About these data: all values are estimated by a machine-learned model of the named method and are neither calculated nor measured. Some random noise has been added.

We consider the Ga2ZnV cluster in silicon, for which the ML-estimated HSE06 total complex binding energy (summed formation energies of the neutral constituents minus that of the neutral cluster) is about 4.8 eV.
With ML-estimated HSE06, the neutral-pair binding energy (positive when the pair is more stable than its separate neutral parts) for interstitial Ni and vanadium occupying one Si site in adjacent positions in the SiGe, ordered as zinc blende (the real alloy is random) lattice is 1.25 eV.
For a system consisting of substitutional Bi on the Ge site and Pd at an interstitial site side by side in SiGe, ordered as zinc blende (the real alloy is random), the ML-estimated HSE06 neutral-pair binding energy is 0.5 eV.
In ML-estimated HSE06, the attachment energy (one extra neutral interstitial joining a neutral cluster, positive if bound) associated with silicon containing an interstitial Pt atom attached to the B3V cluster is about 4.0 eV.
The stepwise interstitial binding energy for a vacancy with one Zn on neighbouring lattice sites in germanium after capturing the H_i defect (remark: all defects neutral), according to ML-estimated HSE06, is 2.1 eV.
We report the ML-estimated HSE06 binding energy (neutral pair relative to its separate neutral parts, positive if bound) for the nearest-neighbour pair of the Pt interstitial and substitutional Hf in Si as 2.2 eV.
The short answer is that the ML-estimated HSE06 binding energy (cost of moving the two defects far apart, all species neutral) for an extra Mn atom between lattice sites and Se substituting for Si side by side in SiGe (F-43m) is 0.7 eV.
Using ML-estimated HSE06, we find that the defect-defect binding energy for a single Pt atom replacing Si with one Cu atom in place of a host Ge atom as its nearest neighbour in SiGe (F-43m) (remark: all defects neutral) is 0.5 eV.
For Ga at a site normally held by Ge and Ba substituting for Ge in adjacent positions in the SiGe, ordered as zinc blende (the real alloy is random) lattice, the pair dissociation energy (energy needed to split the neutral pair into isolated neutral defects) expected from ML-estimated HSE06 is 0.8 eV.
Property: interstitial detachment energy (cost of moving the added interstitial far from the cluster, all species neutral); system: a monovacancy with two Se substituted in its first shell in Ge (Fd-3m) with one Ru atom in an interstitial position attached; ML-estimated HSE06 value: 2.5 eV.
[ML-estimated HSE06] The trap binding energy (last interstitial only, all species neutral, positive if trapped) for an interstitial Ag atom attached to a single C4V defect in germanium is 3.9 eV.
